According to ML-r2SCAN+rVV10 and r2SCAN, Ga₂Te₃ (I4₁md, #109) has a dimensionless Fröhlich coupling strength for electrons of 0.5.

According to ML-r2SCAN, Na₂CdSiS₄ (P2₁2₁2₁, #19) has a dimensionless Fröhlich coupling strength for electrons of 1.8.

At the ML-r2SCAN+rVV10 and r2SCAN level, KHgTlTe (F4̄3m, #216) shows a dimensionless Fröhlich coupling strength for electrons of 1.0.

According to ML-r2SCAN, Sm₂S₂Te (P1̄, #2) has a dimensionless Fröhlich coupling strength for electrons of 1.4.

At the ML-r2SCAN level, Rb2B2Se3S (C2) shows a dimensionless Fröhlich coupling strength for electrons of 3.4.

At the ML-r2SCAN level, Y2MgSe4 (Fd-3m) shows a dimensionless Fröhlich coupling strength for electrons of 1.3.

According to ML-r2SCAN, ordered CdGeAs₁.₅P₀.₅ (C2, #5) has a dimensionless Fröhlich coupling strength for electrons of 0.05.

At the ML-r2SCAN+rVV10 and r2SCAN level, Ba₃InTe₄Br (I4/mcm, #140) shows a dimensionless Fröhlich coupling strength for electrons of 2.1.

At the ML-r2SCAN+rVV10 and r2SCAN level, SbNbSeS₃ (P1, #1) shows a dimensionless Fröhlich coupling strength for electrons of 1.1.

At the ML-r2SCAN level, Ni3Al4O9 (P-1) shows a dimensionless Fröhlich coupling strength for electrons of 5.

At the ML-r2SCAN level, B4H6C7N2O2 (P-1) shows a dimensionless Fröhlich coupling strength for electrons of 1.5.

At the ML-r2SCAN level, fergusonite-type NdTaO₄ shows a dimensionless Fröhlich coupling strength for electrons of 3.0.

According to ML-r2SCAN, Cu₄ZrSe₄ (I4̄2m, #121) has a dimensionless Fröhlich coupling strength for electrons of 0.19.

At the ML-r2SCAN level, YAlSeS₂ (Pnma, #62) shows a dimensionless Fröhlich coupling strength for electrons of 1.7.

According to ML-r2SCAN, Zn₃(BO₃)F₃ (P6₃/m, #176) has a dimensionless Fröhlich coupling strength for electrons of 2.5.

According to ML-r2SCAN, ordered Hf₀.₇₅Ti₀.₂₅O₂ (P1̄, #2) has a dimensionless Fröhlich coupling strength for electrons of 6.

According to ML-r2SCAN+rVV10 and r2SCAN, KGdSe₂ (C2/c, #15) has a dimensionless Fröhlich coupling strength for electrons of 2.3.

According to ML-r2SCAN, Nb₂WMoO₁₁ (P2₁/m, #11) has a dimensionless Fröhlich coupling strength for electrons of 2.2.

According to ML-r2SCAN, Sr₂SiO₄ (Fddd, #70) has a dimensionless Fröhlich coupling strength for electrons of 2.5.

According to ML-r2SCAN+rVV10 and r2SCAN, RbLiTe (P4/nmm) has a dimensionless Fröhlich coupling strength for electrons of 1.4.

At the ML-r2SCAN level, GaF₃ (Pcca, #54) shows a dimensionless Fröhlich coupling strength for electrons of 3.4.

At the ML-r2SCAN level, InPtF₇ (P2₁, #4) shows a dimensionless Fröhlich coupling strength for electrons of 4.

At the ML-r2SCAN level, VO(SeO₃)·H₂O (P1̄, #2) shows a dimensionless Fröhlich coupling strength for electrons of 5.

At the ML-r2SCAN+rVV10 and r2SCAN level, ordered AgAlTe₁.₅S₀.₅ (C2, #5) shows a dimensionless Fröhlich coupling strength for electrons of 0.29.

At the ML-r2SCAN level, Rb₂Zn₂O₃ (P2₁/c, #14) shows a dimensionless Fröhlich coupling strength for electrons of 1.9.

At the ML-r2SCAN level, RhSbS (P2₁/c, #14) shows a dimensionless Fröhlich coupling strength for electrons of 0.25.

At the ML-r2SCAN level, ZnGa2O7 (P21) shows a dimensionless Fröhlich coupling strength for electrons of 5.

According to ML-r2SCAN, NaCaCl₃ (Pnma, #62) has a dimensionless Fröhlich coupling strength for electrons of 4.

According to ML-r2SCAN, Ca₂ThGeO₆ (P2₁/c, #14) has a dimensionless Fröhlich coupling strength for electrons of 2.7.

At the ML-r2SCAN level, Sr2NBr (R-3m) shows a dimensionless Fröhlich coupling strength for electrons of 2.0.

At the ML-r2SCAN level, MgTe₆O₁₃ (R3̄, #148) shows a dimensionless Fröhlich coupling strength for electrons of 4.

At the ML-r2SCAN level, LiYW2O8 (P2/c) shows a dimensionless Fröhlich coupling strength for electrons of 6.